Q: What does ML-r2SCAN give for SrGd6Bi2 (space group P4/mmm)?
A: The incompressibility K is 41 GPa.

Task: estimate the ML-r2SCAN result for C1 Hf1 (space group P6̄m2, hexagonal).
Answer: incompressibility K 240 GPa

Task: estimate the ML-r2SCAN result for B4 La1 Ta3 (space group Pmm2, orthorhombic).
Answer: incompressibility K 196 GPa

Q: What does ML-r²SCAN+rVV10 give for FeIn2Te3S (space group P1)?
A: The incompressibility K is 30 GPa.

Q: What does ML-r2SCAN give for Ca1 Ni2 Sr1 Zn1 (space group Imm2, orthorhombic)?
A: The incompressibility K is 57 GPa.

Q: What does ML-r2SCAN give for Zr3C (space group Pmmn)?
A: The incompressibility K is 121 GPa.

Q: What does ML-r²SCAN+rVV10 give for Ru2 Si1 Sn1 Sr2 (space group P4mm, tetragonal)?
A: The incompressibility K is 38 GPa.

Q: What does ML-r2SCAN give for Ca2 Li3 N4 Nb1 (space group Pnnm, orthorhombic)?
A: The incompressibility K is 92 GPa.

Task: estimate the ML-r2SCAN result for Sc4OsIr (space group P4/mmm).
Answer: incompressibility K 93 GPa

Task: estimate the ML-r2SCAN result for Ge1 N2 Sr1 (space group Cmce, orthorhombic).
Answer: incompressibility K 102 GPa

Q: What does ML-r2SCAN give for Nb1 V6 W2 (space group C2/m, monoclinic)?
A: The incompressibility K is 201 GPa.

Q: What does ML-r2SCAN give for Ni1 Sn2 Y2 (space group C2/m, monoclinic)?
A: The incompressibility K is 82 GPa.

Q: What does ML-r2SCAN give for As4 Hf1 Sc1 Y2 (space group P2/m, monoclinic)?
A: The incompressibility K is 97 GPa.

Q: What does ML-r2SCAN give for Au2 C3 Sc5 (space group R3̄m, rhombohedral)?
A: The incompressibility K is 113 GPa.

Task: estimate the ML-r2SCAN result for La2 O11 Ti4 (space group C2/m, monoclinic).
Answer: incompressibility K 144 GPa

Task: estimate the ML-r2SCAN result for La2Cu4Al3Sn (space group P-4m2).
Answer: incompressibility K 87 GPa